## YTi₂Pd₉ (P4/mmm)
ML-DFT (r2SCAN) results
modulus of rigidity: 81 GPa

## La4Sn3 (I-43d)
ML-DFT (PBEsol) results
modulus of rigidity: 28 GPa

## SrNdMgOsO₆ (P2₁)
ML-DFT (r2SCAN) results
modulus of rigidity: 79 GPa

## Mo₄B₃N (Cmcm)
ML-DFT (r2SCAN) results
modulus of rigidity: 196 GPa

## Sc3Pt2Ga3 (P-62m)
ML-DFT (PBEsol) results
modulus of rigidity: 47 GPa

## Zr₃Pd₃Zn₂Al (Amm2)
ML-DFT (r2SCAN) results
modulus of rigidity: 45 GPa

## CaRhAuGa₂ (Pmm2)
ML-DFT (r2SCAN) results
modulus of rigidity: 29 GPa

## Au2GeTe3 (Cmc21)
ML-r2SCAN+rVV10 results
modulus of rigidity: 16 GPa